# Surrogate-model predictions (not first-principles results)

crystal, method, remark, barrier height ΦBn [eV]
ZnO(10-10)/V3Ge interface, ML-r2SCAN with HSE06 band edges, this method failed a lab check, -0.14
Ni4B3 on InGaAs2(110), ML-r2SCAN with HSE06 band edges, this method failed a lab check, -0.16
AlGaN2(000-1)/RhIn interface, ML-r2SCAN with HSE06 band edges, this method failed a lab check, 2.87
GaAs(001)/NbIr interface, ML-r2SCAN with HSE06 band edges, this method failed a lab check, 0.54
ZnO(000-1)/Ti3Rh5 interface, ML-r2SCAN with HSE06 band edges, this method failed a lab check, 0.28
"Si(110)/VCoSi interface, with Ge segregated at the interface", ML-r2SCAN with HSE06 band edges, this method failed a lab check, 0.49
GaAs(001)/SrSi interface, ML-r2SCAN with HSE06 band edges, this method failed a lab check, 0.41
La3Sn7 on β-Ga2O3(100), ML-r2SCAN with HSE06 band edges, this method failed a lab check, 0.24
ZnO(10-10)/Pt3Sn interface, ML-r2SCAN with HSE06 band edges, this method failed a lab check, 0.19
diamond(001)/Mo3Os interface, ML-r2SCAN with HSE06 band edges, this method failed a lab check, 4.12
GaN(10-10)/TaSi2 interface, ML-r2SCAN with HSE06 band edges, this method failed a lab check, 0.63
GaAs(110)/Be5Au interface, ML-r2SCAN with HSE06 band edges, this method failed a lab check, 0.61
CdTe(001)/ScB12 interface, ML-r2SCAN with HSE06 band edges, this method failed a lab check, 0.29
AlN(000-1)/Sc3RuC4 interface, ML-r2SCAN with HSE06 band edges, this method failed a lab check, 1.62
VGe2 on GaN(10-10), ML-r2SCAN with HSE06 band edges, this method failed a lab check, 0.75
Ge(001)/Ru2Si interface, ML-r2SCAN with HSE06 band edges, this method failed a lab check, 0.62